formula, space group, method, formation energy per atom [eV per atom]
Ba2HgTe2F2, P-4m2, ML-r2SCAN+rVV10, -2.49